Predictions of a model fitted to DFT for real and hypothetical materials (not calculations)

ML-r2SCAN+rVV10 run on MAX-phase Ti2AlN(0001) covered by cubic YbHg(110) (remark: this method failed a lab check) finished: interfacial work of separation = 2.84 J m-2